# A fitted model's guesses for real and hypothetical materials

1. NiZn$_2$GaSe$_4$ (No. 121), substitutional Mn impurity at the Ni site, in the growth that favours it most: ML-r2SCAN with HSE06 band edges (remark: further charges may be stable) formation energy with Fermi level at valence band top (charge -1) 2.28 eV
2. gallium niobate (No. 12), substitutional Zn impurity at the Nb site, in the growth that favours it most: ML-r2SCAN with HSE06 band edges (remark: further charges may be stable) formation energy with Fermi level at valence band top (charge -1) 6.32 eV
3. BaCu2O2 (I41/amd), N on O's site, in the growth that favours it most: ML-r2SCAN with HSE06 band edges (remark: further charges may be stable) formation energy with Fermi level at valence band top (charge -1) 4.69 eV
4. Al$_2$Ge$_2$Te$_5$ (No. 164), H interstitial, in the growth that favours it most: ML-r2SCAN+rVV10 with HSE06 band edges (remark: further charges may be stable) formation energy with Fermi level at valence band top (charge -1) 1.56 eV
5. Na$_{14}$Mg$_2$O$_9$ (No. 147), O interstitial, in the growth that favours it most: ML-r2SCAN with HSE06 band edges (remark: further charges may be stable) formation energy with Fermi level at valence band top (charge -1) 3.81 eV
6. Ca$_2$BiVO$_6$ (No. 36), substitutional Ge impurity at the Bi site, in the growth that favours it most: ML-r2SCAN with HSE06 band edges (remark: further charges may be stable) formation energy with Fermi level at valence band top (charge -1) 4.21 eV
7. MgSiAsP (No. 9), substitutional C impurity at the As site, in the growth that favours it most: ML-r2SCAN with HSE06 band edges (remark: further charges may be stable) formation energy with Fermi level at valence band top (charge -1) 3.18 eV
8. barium tritelluride (No. 113), substitutional N impurity at the Te site, in the growth that favours it most: ML-r2SCAN+rVV10 with HSE06 band edges (remark: further charges may be stable) formation energy with Fermi level at valence band top (charge -1) 4.60 eV
9. RbCdCl3 (Pnma), Y on Cd's site, in the growth that favours it most: ML-r2SCAN+rVV10 with HSE06 band edges (remark: further charges may be stable) formation energy with Fermi level at valence band top (charge -1) 5.65 eV
10. In$_3$YP$_4$ (No. 215), substitutional N impurity at the P site, in the growth that favours it most: ML-r2SCAN with HSE06 band edges (remark: further charges may be stable) formation energy with Fermi level at valence band top (charge -1) 3.64 eV
11. Rb$_2$Ba$_{11}$NiAs$_4$Se$_8$ (No. 8), substitutional Sb impurity at the Se site, in the growth that favours it most: ML-r2SCAN+rVV10 with HSE06 band edges (remark: further charges may be stable) formation energy with Fermi level at valence band top (charge -1) 1.64 eV
12. Bi2O3 (Pccn), N on O's site, in the growth that favours it most: ML-r2SCAN with HSE06 band edges (remark: further charges may be stable) formation energy with Fermi level at valence band top (charge -1) 4.40 eV
13. Cd$_3$Zn$_{12}$VSe$_{16}$ (No. 160), Zn monovacancy, in the growth that favours it most: ML-r2SCAN+rVV10 with HSE06 band edges (remark: further charges may be stable) formation energy with Fermi level at valence band top (charge -1) 1.73 eV
14. Ca$_2$(Se$_2$O$_5$)(SeO$_3$) (No. 2), H interstitial, in the growth that favours it most: ML-r2SCAN with HSE06 band edges (remark: further charges may be stable) formation energy with Fermi level at valence band top (charge -1) 4.40 eV
15. CuSi$_2$P$_3$ (No. 9), substitutional C impurity at the P site, in the growth that favours it most: ML-r2SCAN with HSE06 band edges (remark: further charges may be stable) formation energy with Fermi level at valence band top (charge -1) 1.87 eV
16. SnSe2 (P-3m1), As on Sn's site, in the growth that favours it most: ML-r2SCAN+rVV10 with HSE06 band edges (remark: further charges may be stable) formation energy with Fermi level at valence band top (charge -1) 1.49 eV
17. Zr3TiO8 (I-42m), S on O's site, in the growth that favours it most: ML-r2SCAN with HSE06 band edges (remark: further charges may be stable) formation energy with Fermi level at valence band top (charge -1) 6.80 eV
18. Ag$_2$CdGeSe$_4$ (No. 121), H interstitial, in the growth that favours it most: ML-r2SCAN+rVV10 with HSE06 band edges (remark: further charges may be stable) formation energy with Fermi level at valence band top (charge -1) 2.69 eV
19. Ag$_2$SnTe$_2$O (No. 36), substitutional F impurity at the Te site, in the growth that favours it most: ML-r2SCAN+rVV10 with HSE06 band edges (remark: further charges may be stable) formation energy with Fermi level at valence band top (charge -1) 1.42 eV
20. NbS$_5$ (No. 5), substitutional N impurity at the S site, in the growth that favours it most: ML-r2SCAN+rVV10 with HSE06 band edges (remark: further charges may be stable) formation energy with Fermi level at valence band top (charge -1) 3.45 eV
21. AsSiS$_3$ (No. 148), substitutional Cl impurity at the S site, in the growth that favours it most: ML-r2SCAN+rVV10 with HSE06 band edges (remark: further charges may be stable) formation energy with Fermi level at valence band top (charge -1) 2.81 eV
22. trigonal magnesium antimonide, substitutional Nd impurity at the Mg site, in the growth that favours it most: ML-r2SCAN+rVV10 with HSE06 band edges (remark: further charges may be stable) formation energy with Fermi level at valence band top (charge -1) 2.11 eV
23. Bi2Se2O5(SeO3)2 (P21/c), Fe on Se's site, in the growth that favours it most: ML-r2SCAN with HSE06 band edges (remark: further charges may be stable) formation energy with Fermi level at valence band top (charge -1) 3.75 eV
24. Sr$_5$MgTe$_6$ (No. 12), Mg monovacancy, in the growth that favours it most: ML-r2SCAN+rVV10 with HSE06 band edges (remark: further charges may be stable) formation energy with Fermi level at valence band top (charge -1) 2.24 eV